Formula	Space group	Case	Method	Remark	Result
melt-quenched amorphous Ta–Ti–Al–O (14 at.% Ta, 13 at.% Ti, 4.8 at.% Al and 68.2 at.% O)	-	-	ML-r2SCAN+rVV10	a learned potential made the glass	formation energy per atom (E_form) -3.15 eV/atom
melt-quenched amorphous GeSbTe (atomic ratio Ge:Sb:Te = 21:6:73)	-	-	ML-r2SCAN+D3	a learned potential made the glass	estimated bandgap without tail states 0.91 eV
AlAs0.0625Sb0.9375/Al0.125Ga0.875As0.3125Sb0.6875 on GaSb(001)	-	-	ML-HSE06 + SOC	this method failed a lab check	hole barrier from AlAs₀.₀₆₂₅Sb₀.₉₃₇₅ into Al₀.₁₂₅Ga₀.₈₇₅As₀.₃₁₂₅Sb₀.₆₈₇₅ -0.37 eV
CaAl₂O₆	No. 162	Ca hopping between interstitial positions, ion charge: 2, path: the easiest	ML-HSE06 on a learned potential's paths	-	barrier height for migration 1.08 eV
zinc silicon arsenide	No. 15	-	ML-r2SCAN	-	αV/3 at 300 K 8.0 ppm/K
Ho on c-BN(001)	-	-	ML-r2SCAN	-	energy per unit interface area 0.82 J m⁻²
Gd2USe5	Pnma	-	ML-r2SCAN	-	estimated band gap Eg 0.33 eV
Fm-3m Rh(100) on Pnma InSbS3(001)	-	-	ML-r2SCAN+rVV10 with HSE06 band edges	this method failed a lab check	electron injection barrier 0.64 eV
Sc₉Be₆B₂Se₃S	No. 152	-	ML-r2SCAN+rVV10	-	shear modulus 79 GPa
Si0.46875Ge0.53125/Al0.5625Ga0.4375P0.1875Sb0.8125 on In0.375Al0.625As(001)	-	-	ML-HSE06 + SOC	this method failed a lab check	hole barrier from Si₀.₄₆₈₇₅Ge₀.₅₃₁₂₅ into Al₀.₅₆₂₅Ga₀.₄₃₇₅P₀.₁₈₇₅Sb₀.₈₁₂₅ -0.09 eV
Mg₃Zr₂In₃Te₄Pd₅	No. 47	-	ML-r2SCAN+rVV10	-	E_f -0.71 eV/atom
tetragonal TaMoN (001) on top of monoclinic TaON (111̄)	-	-	ML-r2SCAN+rVV10 with HSE06 band edges	this method failed a lab check	electron injection barrier 0.43 eV